Surrogate-model predictions

[surrogate r²SCAN+rVV10] SrNb4O6(001)/SrHfO3(010) stack (remark: this method failed a lab check: work of separation): work of separation per unit area = 2.93 J m-2
[surrogate r²SCAN+rVV10] Cmcm YGe(111) on R-3m PtTe(0001): work of separation per unit area = 1.05 J m-2
[surrogate r²SCAN+rVV10] InTe(111)/RbTbSe2(0001) stack (remark: this method failed a lab check: work of separation): work of separation per unit area = 0.43 J m-2
[surrogate r²SCAN+rVV10] YF3(010)/Ba2ZnN2(001) stack: work of separation per unit area = 0.51 J m-2
[surrogate r²SCAN+rVV10] Tc(0001)/TiGe2(111) stack: work of separation per unit area = 3.35 J m-2
[surrogate r²SCAN+rVV10] TiRu(111)/GdNbO4(010) stack (remark: this method failed a lab check: work of separation): work of separation per unit area = 1.87 J m-2
[surrogate r²SCAN+rVV10] β-W(110)/Ho(10-11) stack: work of separation per unit area = 3.9 J m-2
[surrogate r²SCAN+rVV10] W5Si3(101)/YbIn(111) stack: work of separation per unit area = 2.78 J m-2